Learned estimates of DFT results for possibly hypothetical materials

[ML-r2SCAN+U] As7NbO4Sc16 (space group P4/mmm): mean linear CTE at 300 K = 11.4 ×10⁻⁶ K⁻¹
[ML-r2SCAN] B7Li3O12 (space group Pmmn): mean linear CTE at 300 K = 8.1 ×10⁻⁶ K⁻¹
[ML-r2SCAN, quasi-harmonic to first order] CsF6HLiRu (space group F-43m): direction-averaged linear expansion coefficient α_L(300 K) computed with the r2SCAN functional = 33.3 ×10⁻⁶ K⁻¹
[ML-r2SCAN, quasi-harmonic to first order] ordered SmI0.125Br0.875O (space group I-4m2): direction-averaged linear expansion coefficient α_L(300 K) computed with the r2SCAN functional = 13.6 ×10⁻⁶ K⁻¹
[ML-r2SCAN, quasi-harmonic to first order] Rh4SbS3 (space group P63/mmc): direction-averaged linear expansion coefficient α_L(300 K) computed with the r2SCAN functional = 11.2 ×10⁻⁶ K⁻¹
[ML-r2SCAN+rVV10] LiP3 (space group C2221): mean linear CTE at 300 K = 24.4 ×10⁻⁶ K⁻¹
[ML-r2SCAN] In24La7Ni8Sr (space group I4mm): mean linear CTE at 300 K = 14.3 ×10⁻⁶ K⁻¹
[ML-r2SCAN, quasi-harmonic to first order] F6FeFrKLi (space group F-43m): direction-averaged linear expansion coefficient α_L(300 K) computed with the r2SCAN functional = 35.9 ×10⁻⁶ K⁻¹
[ML-r2SCAN] Mo6N20V3Y3 (space group R3): mean linear CTE at 300 K = 5.4 ×10⁻⁶ K⁻¹
[ML-r2SCAN, quasi-harmonic to first order] N5NaZr4 (space group I4/m): direction-averaged linear expansion coefficient α_L(300 K) computed with the r2SCAN functional = 7.8 ×10⁻⁶ K⁻¹
[ML-r2SCAN] Ca8O31Ta16 (space group Pm): mean linear CTE at 300 K = 5.9 ×10⁻⁶ K⁻¹
[ML-r2SCAN, quasi-harmonic to first order] FNO2Ta4 (space group P6_3/mmc): direction-averaged linear expansion coefficient α_L(300 K) computed with the r2SCAN functional = 6.9 ×10⁻⁶ K⁻¹
[ML-r2SCAN, quasi-harmonic to first order] TiTa3P8 (space group P6/mmm): direction-averaged linear expansion coefficient α_L(300 K) computed with the r2SCAN functional = 7.4 ×10⁻⁶ K⁻¹
[ML-r2SCAN] AgFe7 (space group Fm-3m): mean linear CTE at 300 K = 12.7 ×10⁻⁶ K⁻¹
[ML-r2SCAN, quasi-harmonic to first order] AgNi3 (space group Pm-3m): direction-averaged linear expansion coefficient α_L(300 K) computed with the r2SCAN functional = 13.9 ×10⁻⁶ K⁻¹
[ML-r2SCAN, quasi-harmonic to first order] AgAuSe2 (space group P2_1/c): direction-averaged linear expansion coefficient α_L(300 K) computed with the r2SCAN functional = 15.0 ×10⁻⁶ K⁻¹